Estimates for ideal, clean interfaces

When ditantalum nitride (10-10) with a LaZn(110) overlayer is calculated with ML-r²SCAN+rVV10, the ideal work of separation (W_sep) is 3.12 J m⁻².

We ran ML-r²SCAN+rVV10 on P4/mmm CoPt(101) on Fm-3m TbTe(100) and found that its ideal work of separation (W_sep) is 2.28 J m⁻².

We ran ML-r²SCAN+rVV10 on hexagonal boron nitride (0001) with a calcium cyanamide (11-20) overlayer and found that its ideal work of separation (W_sep) is 0.35 J m⁻².

When dinickel boride (211) with a dinickel silicide (100) overlayer is calculated with ML-r²SCAN+rVV10, the ideal work of separation (W_sep) is 4.56 J m⁻².

When thallium bismuth telluride (0001) with an aluminum carbide (0001) overlayer is calculated with ML-r²SCAN+rVV10, the ideal work of separation (W_sep) is 0.36 J m⁻².

We ran ML-r²SCAN+rVV10 on Ir3Si(001) with a HfMo2(110) overlayer and found that its ideal work of separation (W_sep) is 6.05 J m⁻².

We ran ML-r²SCAN+rVV10 on rhombohedral germanium telluride (11-20) with a tantalum arsenide (001) overlayer (remark: this method failed a lab check: work of separation) and found that its ideal work of separation (W_sep) is 2.67 J m⁻².

When bismuth indate (100) with a palladium disulfide (001) overlayer is calculated with ML-r²SCAN+rVV10, the ideal work of separation (W_sep) is 0.4 J m⁻².